Estimates, from a fitted model

# ML-estimated Young's modulus [gigapascals]; ML-estimated mean atomic volume [Å³]; ML-estimated hardness H [gigapascals]
Zr0.1Nb0.9C | 478 11.25 24.9
Sc0.9Sm0.1Al0.964 | 114 20.4 3.43
TaAg2S3 | 48.4 20.2 1.26
Ag2S0.82Se0.18 | 33.7 19.29 0.435
monoclinic Er0.667Yb0.667Lu0.667Si1.85Ge0.15O7 [C2/m, monoclinic] | 195 12.54 10.9
Sm2Ho4Nb4O19 | 168 12.75 6.4
Ni0.38Fe0.62 | 141 11.88 1.87
hexagonal LaAl0.2Ni4.8 [P6/mmm, hexagonal] | 162 14.41 5.4
NbGaBa2S6 | 61 24.4 3.15
cubic AgCrB [Fm-3m, cubic] | 217 11.73 7.0
Zn2BTaN4 | 191 11.17 13.1
YTiRu [Im-3m] | 102 19.75 3.95
Ta2CrW4 | 300 16.08 7.8
NbSm3O7 | 184 13.92 8.0
K2Ga0.3Ge0.7Se3 | 22.6 30.2 1.25
V0.8Mo0.2N1.03 | 425 9.06 16.1